# Machine-learning estimates for real and hypothetical materials

With ML-DFT-r2SCAN, we obtain for In₈Nb₃YC₄(0001) (R3̄m) a surface formation energy of 0.3 J/m2.

Calculations on the (100) surface of SiAsTe (Pnma) with ML-r2SCAN+rVV10 yield a surface formation energy of 0.2 J/m2.